TaScSi2O8 (space group I-4m2) by ML-r²SCAN -> largest longitudinal e 0.48 C/m²
praseodymium metaphosphate (space group C2221) by ML-r²SCAN -> longitudinal sound speed 5.71 km/s
MnCo2In2 (space group P1) by ML-r²SCAN -> interband ε2 (0.75 eV) 36.4
Ca2Rh5Pt5 (space group Amm2) by ML-r²SCAN -> interband ε2 (1 eV) 55.7